Machine-learning estimates for possibly hypothetical materials (not simulated directly).

At the ML-HSE06 on a learned potential's paths level, migration of the Al interstitial in Al8As7P [F-43m] (ion charge: 3, path: the easiest) shows an activation barrier for hopping of 1.34 eV.

At the ML-r2SCAN+rVV10 with HSE06 band edges level, tetragonal AlGaAs2 (100) [zincblende (110)] with a D03 LaMg3 (110) overlayer (remark: this method failed a lab check) shows an electron barrier height of 0.75 eV.

At the ML-r2SCAN level, In3IrSr [Pnma] shows a plasma energy of 3.47 eV.

At the ML-r2SCAN+rVV10 level, monolayer MoSSe (Se side down) on Ta2Se shows a Wad (unrelaxed) of 0.34 J m-2.

At the ML-r2SCAN level, the largely disordered CaCr/a-ZrO2 interface (remark: a learned potential made the glass; this method failed a lab check) shows an eWF of 3.52 eV.

At the ML-r2SCAN+rVV10 level, amorphous Nb84Ni16 oxide (remark: a learned potential made the glass) shows a modulus of elasticity of 70 GPa.

According to ML-r2SCAN, H13C10SN4O7 [P-1] has a valence-band hole effective mass of 13.1 mₑ.

At the ML-r2SCAN+rVV10 with HSE06 band edges level, tetragonal Ca2SnO4 (001) with a bcc V (110) overlayer, fit 2 (remark: this method failed a lab check) shows an electron barrier height of 0.16 eV.